Predictions of a model fitted to DFT for possibly hypothetical materials:

With ML-DFT-r2SCAN, we obtain for Ca3Te8Sn3 (space group C2/m) a resistivity times mean free path of 69 ×10⁻¹⁶ Ω m².
Calculations on Cmcm Pd3S(001) on P63/mcm Zr5Al3C(0001) with ML-r²SCAN+rVV10 yield a contact potential of 0.91 eV.
With ML-DFT-r2SCAN, we obtain for Ti4IrZn (space group P4/mmm) a universal anisotropy index of 0.86.
Calculations on Zr2Mn4Ga3B3 (space group C2/c) with ML-DFT-r2SCAN yield a lowest plasma frequency of 1.42 eV.
Calculations on TbNb2 (space group Fd-3m) with ML-DFT-r2SCAN yield a colour CIELAB (L*) of 82.8.
With ML-DFT-r2SCAN, we obtain for Mg6Sn5 (space group C2/m) an interband ε2 (5 eV) of 3.12.
Calculations on Sr2Be3H10 (space group C2/m) with ML-r²SCAN shifted to the HSE06 gap yield a refractive index at 589 nm of 1.93.
With ML-DFT-r2SCAN, we obtain for Sr6Au5 (space group Cmmm) a permittivity at 633 nm (ε1) of -7.8.